PdIn8Sn2 (space group C2/m) by ML-r²SCAN -> CIELAB lightness 92.4
Zn3Mo4Cr (space group Ia-3) by ML-r²SCAN -> CIELAB lightness 81.6
tetragonal Ag2LaSb (space group P4/mmm, no. 123) by ML-r²SCAN+rVV10 -> CIELAB lightness 75.9
tetragonal Al9Pd2Zn (space group I4_1/amd, no. 141) by ML-r²SCAN -> CIELAB lightness 88.3
tetragonal Zn4Sr2GeB3 (space group P-4m2, no. 115) by ML-r²SCAN -> CIELAB lightness 73.1
monoclinic Zn2Si9 (space group C2/m, no. 12) by ML-r²SCAN -> CIELAB lightness 71.3
tetragonal IrRuMg2Si2 (space group P-4m2, no. 115) by ML-r²SCAN -> CIELAB lightness 74.9
La2Ta3Nb3Rh8 (space group R-3m) by ML-r²SCAN -> CIELAB lightness 79.3
rhombohedral Sn4Ti5Zr5C6 (space group R-3m, no. 166) by ML-r²SCAN -> CIELAB lightness 75.4
orthorhombic Pr3P (space group Pnma, no. 62) by ML-r²SCAN -> CIELAB lightness 78.3
Ni4Cu4Au (space group I4/mmm) by ML-r²SCAN -> CIELAB lightness 83.2
hexagonal Mo3Sr2Se3 (space group P-6m2, no. 187) by ML-r²SCAN -> CIELAB lightness 68.1
tetragonal AgHf4 (space group I4/m, no. 87) by ML-r²SCAN -> CIELAB lightness 79.6
tetragonal Zr8NiY2 (space group P4/mmm, no. 123) by ML-r²SCAN -> CIELAB lightness 80.2
trigonal Ga2Cu2CaSr (space group P-3m1, no. 164) by ML-r²SCAN -> CIELAB lightness 86.5
tetragonal Y4LuB4 (space group P4_2/nmc, no. 137) by ML-r²SCAN -> CIELAB lightness 72.5